ML-r2SCAN gives Sr4Al6Co8CuPd (Amm2) a root-mean-square Fermi velocity of 2.77 ×10⁵ m/s.

ML-r2SCAN gives Y2Pd4AuAs3 (P-4m2) a Debye-averaged speed of sound of 1.68 km/s.

ML-r2SCAN predicts that VNb2Mn3 (P4/mmm) has a Young's modulus (Y) of 217 GPa.

ML-r2SCAN predicts that Ba3CaAl2In4 (P21/m) has an unscreened plasma energy of the conduction electrons of 2.14 eV.

ML-r2SCAN gives PbTiWO6 (P-31c) a magnetic moment of 0.000 Bohr magnetons per atom.

ML-r2SCAN+rVV10 gives La4BiSb2Se (P2/m) a DOS(E_F) (with SOC) of 0.304 per eV per atom.

ML-r2SCAN gives AgMoO3 (R-3c) an imaginary part of the interband dielectric function at 0.75 eV of 4.27.

ML-r2SCAN+U+rVV10 gives Sn2Mn5O12 (C2/m) an energy of the lowest non-ferromagnetic order relative to the ferromagnetic state of -10 meV per magnetic atom.

ML-r2SCAN predicts that AgAl4GeSb3 (P-43m) has a Young's modulus (Y) of 76 GPa.

ML-r2SCAN predicts that Sc3Ti2Mn3 (R3m) has a magnetic moment of 0.306 Bohr magnetons per atom.

ML-r2SCAN+rVV10 and r2SCAN predicts that Ac4MgAlBiS10 (P-1) has a total infrared intensity of 8767 km/mol.

ML-r2SCAN gives IrV4Zn5 (P4/mmm) a luminous transmittance T_lum for a 10 nm thin film of 17.3 %.

ML-r2SCAN gives TiNbMo2O4 (R-3m) an absolute spin polarisation at the Fermi level of 1.5 %.

ML-r2SCAN, against HSE06's band edges gives an yttrium atom occupying a vanadium lattice site in TiV2O7 (Pa-3) a deepest defect level measured from the nearest band edge of 1.37 eV.

ML-r2SCAN predicts that TaSc5 (Cmmm) has a largest principal plasma frequency of 2.69 eV.

ML-r2SCAN+rVV10 predicts that LaOsP (P4/nmm) has an optical reflectivity R at 450 nm of 41.5 %.